Estimated by a model fitted to DFT

According to surrogate r2SCAN+rVV10, CuAu (110) on a Mo (110) substrate has a work of separation of 4.06 J/m².
At the surrogate r2SCAN+rVV10 level, TiGa<sub>3</sub> (112) on a MoGe<sub>2</sub> (001) substrate shows a work of separation of 2.98 J/m².
According to surrogate r2SCAN+rVV10, TaC (100) on a LaGa<sub>2</sub> (10-12) substrate has a work of separation of 1.77 J/m².
At the surrogate r2SCAN+rVV10 level, V<sub>3</sub>Si (110) on a Cu (111) substrate shows a work of separation of 3.89 J/m².
At the surrogate r2SCAN+rVV10 level, NbP (101) on a Mn<sub>2</sub>Au (001) substrate shows a work of separation of 3.35 J/m².
According to surrogate r2SCAN+rVV10, Be (0001) on a SrGeTeO<sub>6</sub> (0001) substrate (remark: this method failed a lab check: work of separation) has a work of separation of 0.45 J/m².
According to surrogate r2SCAN+rVV10, V<sub>3</sub>B<sub>4</sub> (110) on a Zn (10-10) substrate has a work of separation of 2.55 J/m².
According to surrogate r2SCAN+rVV10, Ti<sub>3</sub>Al (10-10) on a LaPt<sub>2</sub> (111) substrate has a work of separation of 3.44 J/m².
At the surrogate r2SCAN+rVV10 level, Nb<sub>2</sub>B<sub>3</sub> (010) on a CoPt (001) substrate shows a work of separation of 4.38 J/m².
According to surrogate r2SCAN+rVV10, Pm-3m BaNbO3(100) on Pm-3m ZrRu(110) has a work of separation of 2.29 J/m².
At the surrogate r2SCAN+rVV10 level, BaSnO<sub>3</sub> (110) on a Rb<sub>2</sub>Se (110) substrate shows a work of separation of 0.88 J/m².
According to surrogate r2SCAN+rVV10, fcc Co (111) on a monoclinic HfZrO<sub>4</sub> (102) [ferroelectric hafnia (210)] substrate (remark: this method failed a lab check: work of separation) has a work of separation of 1.35 J/m².
At the surrogate r2SCAN+rVV10 level, MnIr (112) on a Ge<sub>2</sub>ON<sub>2</sub> (110) substrate (remark: this method failed a lab check: work of separation) shows a work of separation of 2.32 J/m².
At the surrogate r2SCAN+rVV10 level, ZrTe<sub>5</sub> (010) on a HfTe<sub>2</sub> (0001) substrate shows a work of separation of 0.23 J/m².
According to surrogate r2SCAN+rVV10, B<sub>6</sub>O (0001) on a Li<sub>2</sub>Te (111) substrate has a work of separation of 0.73 J/m².
According to surrogate r2SCAN+rVV10, P-3m1 PtTe2(0001) on Fm-3m RbI(110) (remark: this method failed a lab check: work of separation) has a work of separation of 0.23 J/m².
At the surrogate r2SCAN+rVV10 level, Bi<sub>2</sub>Ir<sub>2</sub>O<sub>7</sub> (110) on a Sr<sub>2</sub>SnS<sub>4</sub> (010) substrate (remark: this method failed a lab check: work of separation) shows a work of separation of 1.31 J/m².
According to surrogate r2SCAN+rVV10, Zr<sub>3</sub>O (11-23) on a hexagonal GaN (10-10) substrate (remark: this method failed a lab check: work of separation) has a work of separation of 2.92 J/m².
According to surrogate r2SCAN+rVV10, the Co (0001)/rutile-structured SiO<sub>2</sub> (110) interface (remark: this method failed a lab check: a work of adhesion's change between two substrates) has a work of separation of 1.16 J/m².
At the surrogate r2SCAN+rVV10 level, Pm-3m LiTl(110) on I-42d CuGaSe2(101) (remark: this method failed a lab check: work of separation) shows a work of separation of 0.95 J/m².
According to surrogate r2SCAN+rVV10, Fd-3m ZnGa2O4(100) on Pbcn Rh2S3(100) has a work of separation of 1.39 J/m².
At the surrogate r2SCAN+rVV10 level, Ho<sub>2</sub>O<sub>2</sub>Se (01-11) on a ThCu<sub>2</sub>P<sub>2</sub> (10-11) substrate shows a work of separation of 1.17 J/m².
According to surrogate r2SCAN+rVV10, Pnnm CaCl2(010) on Fm-3m CaO(100) has a work of separation of 0.27 J/m².
At the surrogate r2SCAN+rVV10 level, MgPd (110) on a TaNi<sub>2</sub> (001) substrate shows a work of separation of 3.25 J/m².
According to surrogate r2SCAN+rVV10, P21/m Pt6Si5(001) on P3121 BiPO4(10-10) (remark: this method failed a lab check: work of separation) has a work of separation of 1.36 J/m².
According to surrogate r2SCAN+rVV10, Cu(111) on NbC(110) (rock salt structure) (remark: this method has passed no lab check, and failed one on pairs that react) has a work of separation of 3.38 J/m².
According to surrogate r2SCAN+rVV10, F-43m CdSe(110) on Fm-3m NaI(110) has a work of separation of 0.52 J/m².
According to surrogate r2SCAN+rVV10, Cmcm YGe3(010) on Immm Nb3B4(001) has a work of separation of 3.78 J/m².
At the surrogate r2SCAN+rVV10 level, Hf<sub>2</sub>Ge (112) on a Mo (100) substrate shows a work of separation of 4.56 J/m².
According to surrogate r2SCAN+rVV10, YPt<sub>3</sub> (110) on a V<sub>5</sub>Si<sub>3</sub> (110) substrate has a work of separation of 4.94 J/m².
At the surrogate r2SCAN+rVV10 level, R-3 CaMgC2O6(10-11) on R-3m NaScO2(0001) shows a work of separation of 1.1 J/m².
At the surrogate r2SCAN+rVV10 level, VN (100) on a NaCl (100) substrate (remark: this method failed a lab check: work of separation) shows a work of separation of 0.37 J/m².